Estimated by a model fitted to DFT

Formula & Space group & Case & Theory & Remark & E(+1/0) − E_VBM [eV] \\
\hline
alpha-quartz SiO2 & P3221 & extra O atom between lattice sites and an interstitial Si atom on neighbouring sites & ML-predicted HSE06 & shallow levels aren't counted & 4.26 \\